Estimated by a model fitted to DFT

ML-estimated r2SCAN+rVV10 gives a Cu (111)/YF$_3$ (001) (β-YF3 type) stack (remark: this method failed a lab check: a work of adhesion's change between two substrates) a W$_{sep}$ of 0.66 J/m².
ML-estimated r2SCAN+rVV10 gives the HfH$_2$ (101) [I4/mmm]/RbSmO$_2$ (10$\bar{1}$4) [R$\bar{3}$m] interface (remark: this method failed a lab check: work of separation) a W$_{sep}$ of 0.77 J/m².
ML-estimated r2SCAN+rVV10 gives the SrRuO$_3$ (010) [Pnma]/Pd$_7$Se$_2$ (001) [P2$_1$/c] interface a W$_{sep}$ of 1.98 J/m².
ML-estimated r2SCAN+rVV10 gives an Al (111)/Nb$_2$O$_5$ (111) (B-type pentoxide type) stack (remark: this method failed a lab check: a work of adhesion's change between two substrates) a W$_{sep}$ of 1.1 J/m².
ML-estimated r2SCAN+rVV10 predicts that Pm-3m HoTl(110) on Pnma Ca3SiO(001) (remark: this method failed a lab check: work of separation) has a W$_{sep}$ of 1.3 J/m².
ML-estimated r2SCAN+rVV10 gives P21/c Ca3WO6(001) on F-43m AlAs(100) a W$_{sep}$ of 1.98 J/m².
ML-estimated r2SCAN+rVV10 predicts that the Ag (111) [Fm$\bar{3}$m]/Zr$_2$Ni (211) [I4/mcm] interface has a W$_{sep}$ of 2.75 J/m².
ML-estimated r2SCAN+rVV10 predicts that the Tc (0001) [P6$_3$/mmc]/ZrO$_2$ (101) [P4$_2$/nmc] interface (remark: this method failed a lab check: work of separation) has a W$_{sep}$ of 1.88 J/m².
ML-estimated r2SCAN+rVV10 gives the Ca$_2$SnO$_4$ (010) [Pbam]/GaN (110) [F$\bar{4}$3m] interface a W$_{sep}$ of 2.33 J/m².
ML-estimated r2SCAN+rVV10 gives P63/mmc Zn(10-10) on R-3c AlF3(01-12) (remark: this method failed a lab check: work of separation) a W$_{sep}$ of 0.36 J/m².
ML-estimated r2SCAN+rVV10 predicts that a Cd (0001)/TiSi (210) (FeB type) stack (remark: this method has passed no lab check, and failed one on pairs that react) has a W$_{sep}$ of 1.39 J/m².
ML-estimated r2SCAN+rVV10 gives Pm-3m NdB6(111) on P-62m Pd2Ge(11-21) a W$_{sep}$ of 1.91 J/m².
ML-estimated r2SCAN+rVV10 gives the Cu$_2$CdGeTe$_4$ (110) [I$\bar{4}$2m]/Si$_2$CN$_4$ (100) [Aea2] interface a W$_{sep}$ of 0.75 J/m².
ML-estimated r2SCAN+rVV10 gives Ca(111) on MgB2(10−11) (aluminium diboride structure) (remark: this method has passed no lab check, and failed one on pairs that react) a W$_{sep}$ of 1.79 J/m².
ML-estimated r2SCAN+rVV10 predicts that Fm-3m LaBi(100) on P63/mmc BaNiO3(10-10) (remark: this method failed a lab check: work of separation) has a W$_{sep}$ of 1.31 J/m².
ML-estimated r2SCAN+rVV10 gives the Gd$_2$BiO$_2$ (001) [I4/mmm]/Pt$_3$Si (11$\bar{1}$) [C2/m] interface a W$_{sep}$ of 3.12 J/m².
ML-estimated r2SCAN+rVV10 gives the HgCdTe$_2$ (112) [P$\bar{4}$m2] [zincblende (110)]/Cu$_2$HgGeS$_4$ (110) [I$\bar{4}$2m] interface a W$_{sep}$ of 0.42 J/m².
ML-estimated r2SCAN+rVV10 predicts that the YH$_2$ (111) [Fm$\bar{3}$m]/CaSc$_2$O$_4$ (001) [Pnma] interface (remark: this method failed a lab check: work of separation) has a W$_{sep}$ of 1.16 J/m².
ML-estimated r2SCAN+rVV10 gives the YNi$_2$ (100) [Fd$\bar{3}$m]/BaTiO$_3$ (100) [P4mm] interface (remark: this method failed a lab check: work of separation) a W$_{sep}$ of 2.62 J/m².
ML-estimated r2SCAN+rVV10 gives the LaSn$_3$ (111) [Pm$\bar{3}$m]/MoO$_2$ (101) [P4$_2$/mnm] interface a W$_{sep}$ of 1.43 J/m².
ML-estimated r2SCAN+rVV10 predicts that the CuAu$_3$ (110) [Pm$\bar{3}$m]/CdS (100) [F$\bar{4}$3m] interface (remark: this method failed a lab check: work of separation) has a W$_{sep}$ of 1.36 J/m².
ML-estimated r2SCAN+rVV10 gives the MoO$_2$ (010) [P2$_1$/c]/LaPt$_2$ (111) [Fd$\bar{3}$m] interface a W$_{sep}$ of 3.03 J/m².
ML-estimated r2SCAN+rVV10 gives Fd-3m PrMg2(100) on Pnma PtSi(100) a W$_{sep}$ of 3.24 J/m².
ML-estimated r2SCAN+rVV10 gives the W (111) [Im$\bar{3}$m]/GaP (111)B [F$\bar{4}$3m] interface (remark: this method failed a lab check: work of separation) a W$_{sep}$ of 3.62 J/m².